Values estimated by a neural network for real and hypothetical materials (not first-principles results).

Task: estimate the ML-HSE06 result for C12H8MoBr2O4Zn [#11].
Answer: estimated VBM–CBM gap 2.97 eV

Q: What does ML-RPBE give for the (131) surface of InGaSb2 [C2221]?
A: The Ead of O using RPBE is 0.81 eV.